# Output of a DFT surrogate for real and hypothetical materials

* tetragonal Ag2 Cd1 S4 in I41/a, Ag(Cd) defect: ML-r2SCAN with HSE06 band edges (remark: further charges may be stable) donor ionization energy (+/0) 1.20 eV
* Bi2Se3 in C2/m, interstitial H: ML-r2SCAN+rVV10 with HSE06 band edges (remark: further charges may be stable) donor ionization energy (+/0) 0.00 eV
* GdP in F-43m, O on P's site: ML-r2SCAN+rVV10 with HSE06 band edges (remark: further charges may be stable) donor ionization energy (+/0) 0.38 eV
* hexagonal Al2 Ba1 O4 in P63, Rh(Al) defect: ML-HSE06 (remark: further charges may be stable) donor ionization energy (+/0) 3.56 eV
* NdCuS2 in P21/c, Ni on Cu's site: ML-HSE06 (remark: further charges may be stable; 4f levels left out) donor ionization energy (+/0) 1.36 eV
* KSb in P21/c, O on Sb's site: ML-HSE06 (remark: further charges may be stable) donor ionization energy (+/0) 0.87 eV
* rhombohedral Hf1 S32 Sn15 in R-3m, Nb(Hf) defect: ML-r2SCAN with HSE06 band edges (remark: further charges may be stable) donor ionization energy (+/0) 0.77 eV
* trigonal ordered Mg0.125Cd0.875O in P3m1, In(Cd) defect: ML-HSE06 (remark: further charges may be stable) donor ionization energy (+/0) 0.00 eV
* tetragonal ordered CuGa0.5Al0.5Te2 in I-4, Mg(Cu) defect: ML-r2SCAN+rVV10 with HSE06 band edges (remark: further charges may be stable) donor ionization energy (+/0) 0.03 eV
* orthorhombic B2 Cs1 Nb1 O6 in Pmn21, H(i) defect: ML-r2SCAN with HSE06 band edges (remark: further charges may be stable) donor ionization energy (+/0) 0.92 eV
* hexagonal Ca3 O3 S4 V2 in P63, La(Ca) defect: ML-r2SCAN with HSE06 band edges (remark: further charges may be stable) donor ionization energy (+/0) 0.54 eV
* monoclinic Ba2 Se4 Si1 in P21/m, P(Si) defect: ML-HSE06 (remark: further charges may be stable) donor ionization energy (+/0) 1.39 eV
* triclinic ordered Mg0.25Zn0.75Se in P-1, Se(i) defect: ML-HSE06 (remark: further charges may be stable) donor ionization energy (+/0) 2.24 eV
* orthorhombic S1 Se1 Si1 in Cmmm, Cl(S) defect: ML-r2SCAN+rVV10 with HSE06 band edges (remark: further charges may be stable) donor ionization energy (+/0) 1.47 eV
* orthorhombic ordered Sn0.25Ge0.75O2 in Immm, O(i) defect: ML-HSE06 (remark: further charges may be stable) donor ionization energy (+/0) 2.51 eV
* garnet-type Sr3In2Ge3O12, C(O) defect: ML-HSE06 (remark: further charges may be stable) donor ionization energy (+/0) 1.46 eV
* Ba2CaBi2 in Cmc21, La on Ba's site: ML-DD-RSH-CAM (remark: further charges may be stable) donor ionization energy (+/0) 0.01 eV
* monoclinic ordered Ba0.25Sr0.75SnO3 in Pm, Sn(Sr) defect: ML-DD-RSH-CAM (remark: further charges may be stable) donor ionization energy (+/0) 1.05 eV
* RbScZnCd3Te6 in I-43m, Nd on Zn's site: ML-r2SCAN+rVV10 with HSE06 band edges (remark: further charges may be stable; 4f levels left out) donor ionization energy (+/0) 0.34 eV
* orthorhombic Ba1 Ga4 O7 in Pmn21, Hf(Ga) defect: ML-r2SCAN with HSE06 band edges (remark: further charges may be stable) donor ionization energy (+/0) 0.04 eV
* Ca4SiN4 in P21/c, Sb on Si's site: ML-HSE06 (remark: further charges may be stable) donor ionization energy (+/0) 0.09 eV
* triclinic Ca2 Pt1 Se10 Si2 Sn1 in P-1, Rh(Sn) defect: ML-HSE06 (remark: further charges may be stable) donor ionization energy (+/0) 1.20 eV
* orthorhombic Ge1 Pt1 Se1 in Pca21, H(i) defect: ML-HSE06 (remark: further charges may be stable) donor ionization energy (+/0) 0.00 eV
* triclinic Li2 O7 W2 in P-1, N(O) defect: ML-HSE06 (remark: further charges may be stable) donor ionization energy (+/0) 3.46 eV